Calculated results with some random noise added

Task: estimate the approximate DFT-HSE06 result for the tantalum-nitrogen pair (TaZr–NO) in monoclinic zirconium oxide (P2₁/c) (remark: N_O–Ta_Zr(+8) may not be converged).
Answer: binding energy of the complex ((N_{O}–Ta_{Zr})⁸⁺ from N_{O}⁵⁺ + Ta_{Zr}⁺ + 2 h⁺, positive means attraction) -0.91 eV

Q: What does approximate DFT-HSE06 give for the boron-boron pair (BC–BC) in 4H-carborundum (P6₃mc)?
A: The binding energy of the complex ((B_{C}–B_{C})⁺ from B_{C}⁰ + B_{C}⁺, positive means attraction) is 1.36 eV.

Q: What does approximate DFT-HSE06 give for S on O's site next to interstitial Li in monoclinic HfO2 (P21/c) (remark: a level of S_O–Li_i may be missing)?
A: The binding energy of the complex ((S_{O}–Liᵢ)⁺ from S_{O}⁰ + Liᵢ⁺, positive means attraction) is 0.14 eV.

Q: What does approximate DFT-HSE06 give for the vacancy-magnesium pair (VO–MgSi) in alpha-quartz silicon(IV) oxide (P3₂21)?
A: The binding energy of the complex ((Mg_{Si}–Va_{O})²⁻ from Mg_{Si}²⁻ + Va_{O}⁰, positive means attraction) is 0.52 eV.

Task: estimate the approximate DFT-HSE06 result for the zinc-carbon pair (ZnGa–CGa) in hexagonal gallium mononitride.
Answer: binding energy of the complex (Fermi energy at the valence band edge, positive means attraction) 0.74 eV

Q: What does approximate DFT-HSE06 give for the oxygen-silicon pair (Oᵢ–Si_{Hf}) in monoclinic ordered Hf₀.₅Zr₀.₅O₂ (Pc) (an ordered alloy) (remark: the host may rearrange around O_i(+2))?
A: The binding energy of the complex ((Si_{Hf}–Oᵢ)²⁺ from Si_{Hf}⁰ + Oᵢ²⁺, positive means attraction) is 1.62 eV.